ML-r²SCAN+rVV10 predicts that amorphous B83H11N6 at 2.337 g/cm³ (remark: a learned potential made the glass) has a formation energy per atom (E_form) of 0.08 eV/atom.

ML-r²SCAN+rVV10 predicts that a-Zn0.51In0.39Al0.1Ox (remark: a learned potential made the glass) has a formation energy per atom (E_form) of -1.82 eV/atom.

ML-r²SCAN+rVV10 predicts that a-Bi–Si–Te (29 at.% Bi, 21 at.% Si and 50 at.% Te) (remark: a learned potential made the glass) has a formation energy per atom (E_form) of -0.03 eV/atom.

ML-r²SCAN+rVV10 predicts that amorphous Si84Ni9H7 at 2.381 g/cm³ (remark: a learned potential made the glass) has a formation energy per atom (E_form) of 0.18 eV/atom.

ML-r²SCAN+rVV10 predicts that amorphous Pb50Bi28Al22 oxide (remark: a learned potential made the glass) has a formation energy per atom (E_form) of -1.71 eV/atom.

ML-r2SCAN gives amorphous Nb–Zr–Mo alloy (56 at.% Nb, 25 at.% Zr and 19 at.% Mo) (remark: a learned potential made the glass) a formation energy per atom (E_form) of 0.17 eV/atom.

ML-r²SCAN+rVV10 gives a-Si0.56Y0.39Al0.05Ox (remark: a learned potential made the glass) a formation energy per atom (E_form) of -3.34 eV/atom.

ML-r²SCAN+rVV10 gives a-Ta0.66Si0.34Ox (remark: a learned potential made the glass) a formation energy per atom (E_form) of -3.00 eV/atom.

ML-r²SCAN+rVV10 predicts that a-Ta0.48Lu0.37La0.15Ox (remark: a learned potential made the glass) has a formation energy per atom (E_form) of -3.43 eV/atom.

ML-r²SCAN+rVV10 gives amorphous Fe69La31 oxynitride with 38% N (remark: a learned potential made the glass) a formation energy per atom (E_form) of -1.83 eV/atom.

ML-r²SCAN+rVV10 predicts that amorphous Al oxynitride with 80% N (remark: a learned potential made the glass) has a formation energy per atom (E_form) of -1.69 eV/atom.

ML-r²SCAN+rVV10 gives amorphous C51Hf49 oxide (remark: a learned potential made the glass) a formation energy per atom (E_form) of -2.97 eV/atom.

ML-r2SCAN predicts that amorphous Ca–Mg–La alloy (51 at.% Ca, 35 at.% Mg and 14 at.% La) (remark: a learned potential made the glass) has a formation energy per atom (E_form) of 0.05 eV/atom.

ML-r²SCAN+rVV10 gives a-Al0.61Si0.26K0.13Ox (remark: a learned potential made the glass) a formation energy per atom (E_form) of -3.08 eV/atom.

ML-r²SCAN+rVV10 gives a-PKOx (P:K = 84:16) (remark: a learned potential made the glass) a formation energy per atom (E_form) of -2.29 eV/atom.

ML-r²SCAN+rVV10 gives a-Hf–H (64 at.% Hf and 36 at.% H, mass density 1.839 g cm⁻³) (remark: a learned potential made the glass) a formation energy per atom (E_form) of -0.33 eV/atom.

ML-r²SCAN+rVV10 predicts that amorphous Cr98Sr2 oxynitride with 23% N (remark: a learned potential made the glass) has a formation energy per atom (E_form) of -1.91 eV/atom.

ML-r²SCAN+rVV10 predicts that a-SnInGeSiOx (Sn:In:Ge:Si = 84:7:7:2) (remark: a learned potential made the glass) has a formation energy per atom (E_form) of -1.75 eV/atom.

ML-r²SCAN+rVV10 gives amorphous Si73Y20Al7 oxide (remark: a learned potential made the glass) a formation energy per atom (E_form) of -3.15 eV/atom.

ML-r²SCAN+rVV10 gives amorphous In72Ba16Ti12 oxide (remark: a learned potential made the glass) a formation energy per atom (E_form) of -2.19 eV/atom.

ML-r²SCAN+rVV10 predicts that amorphous B65P19Al16 oxide (remark: a learned potential made the glass) has a formation energy per atom (E_form) of -2.58 eV/atom.

ML-r²SCAN+rVV10 gives a-ZrZnOx (Zr:Zn = 82:18) (remark: a learned potential made the glass) a formation energy per atom (E_form) of -3.40 eV/atom.

ML-r²SCAN+rVV10 predicts that a-Hf–As–Te–Se (25 at.% Hf, 40 at.% As, 21 at.% Te and 14 at.% Se) (remark: a learned potential made the glass) has a formation energy per atom (E_form) of -0.56 eV/atom.

ML-r²SCAN+rVV10 predicts that amorphous P42La41W17 oxide (remark: a learned potential made the glass) has a formation energy per atom (E_form) of -2.99 eV/atom.